Values estimated by a neural network for possibly hypothetical materials (not calculations)

We ran ML-PBEsol+U on LuRbP2O7 (P21/c, no. 14) and found that its Δn is 0.024.

When Rb2PdS2 (Immm) is calculated with ML-HSE06 hybrid DFT, the Δn is 0.786.

When Be3ZnFe2C6O18 (P-1, no. 2) is calculated with ML-HSE06 hybrid DFT, the Δn is 0.209.

When Sr2CaWO6 (P-1) is calculated with ML-r²SCAN+U and HSE06, the Δn is 0.017.

We ran ML-HSE06 hybrid DFT on Pb6Li3Na4I2Br17 (C2/m, no. 12) and found that its Δn is 0.127.

When BeAgCsF4 (P21/m, no. 11) is calculated with ML-HSE06 hybrid DFT, the Δn is 0.023.

When W2O11V2 (R-3m, no. 166) is calculated with ML-r²SCAN+U, of the electrons alone, at long wavelengths, the Δn is 0.309.

We ran ML-HSE06 hybrid DFT on YLi3Se3 (R-3) and found that its Δn is 0.034.